Estimates for ideal, clean interfaces

{"formula": "α-Co2Si(100) on monoclinic SrGeO3(11-1)", "xc": "ML-predicted r²SCAN+rVV10", "remark": "this method failed a lab check: work of separation", "interfacial work of separation [J m-2]": 1.26}
{"formula": "TaN(10-11) [P-62m] on hexagonal ZrNi3(10-10)", "xc": "ML-predicted r²SCAN+rVV10", "interfacial work of separation [J m-2]": 3.67}